# Learned estimates of DFT results for real and hypothetical materials (not first-principles results)

Task: estimate the ML-r2SCAN result for NbO2F (space group P1, No. 1).
Answer: optical dielectric constant calculated with r2SCAN 4.27

Q: What does ML-r2SCAN give for AlSb (space group P63mc, No. 186)?
A: The optical dielectric constant calculated with r2SCAN is 10.1.

Task: estimate the ML-r²SCAN+rVV10 and HSE06 result for C16H14MnAs6S4 (space group P-1, No. 2).
Answer: ε∞ 4.07

Task: estimate the ML-HSE06 result for NaBiSe2 (space group C2/c, No. 15).
Answer: ε∞ 10.4

Q: What does ML-r2SCAN give for NaTlMg6S8 (space group Fm-3m)?
A: The optical dielectric constant calculated with r2SCAN is 5.64.

Q: What does ML-r2SCAN give for K2LiSi4As5Te2 (space group Cmc21)?
A: The optical dielectric constant calculated with r2SCAN is 7.45.

Q: What does ML-r2SCAN give for MgCd2O3 (space group Cmc21, No. 36)?
A: The optical dielectric constant calculated with r2SCAN is 4.22.

Q: What does ML-HSE06 give for Cs8Ca8Br3Cl21 (space group Cm)?
A: The ε∞ is 2.60.

Task: estimate the ML-HSE06, on the structure from r²SCAN result for Tb3O4F (space group Cmcm, No. 63).
Answer: ε∞ (HSE06) 3.25

Q: What does ML-r2SCAN give for KCaLuCuGeSe5 (space group P21/c, No. 14)?
A: The ε∞ is 6.54.

Task: estimate the ML-r2SCAN result for AlTa3N6 (space group Ia-3).
Answer: optical dielectric constant calculated with r2SCAN 11.2

Q: What does ML-HSEsol give for Zn2PbS4 (space group I-42m)?
A: The ε∞ is 6.15.

Q: What does ML-r²SCANh give for NaZnBiTi3O3F12 (space group Cc)?
A: The ε∞ is 2.85.

Q: What does ML-r2SCAN give for K2Ca2Si2O7 (space group P-31m)?
A: The ε∞ is 2.79.

Q: What does ML-r²SCAN and r²SCAN+rVV10 give for RbCu2TaSe4 (space group Ama2, No. 40)?
A: The ε∞ is 5.39.

Task: estimate the ML-HSE06, on the structure from r²SCAN+U result for V3Co2O7 (space group P-3m1, No. 164).
Answer: ε∞ 5.78